A fitted model's guesses for possibly hypothetical materials (not simulated directly).

LiYAs2O7 (C2, no. 5) | ML-DFT (r2SCAN) | crystallographic density Dx: 4.1 g/cm^3
Mo4RhZr6B4 (Immm, no. 71) | ML-DFT (r2SCAN) | crystallographic density Dx: 7.8 g/cm^3
InRhI6 (C2, no. 5) | ML-r2SCAN+rVV10 | crystallographic density Dx: 5.6 g/cm^3
ZnAg (Pnma) | ML-DFT (r2SCAN) | crystallographic density Dx: 9 g/cm^3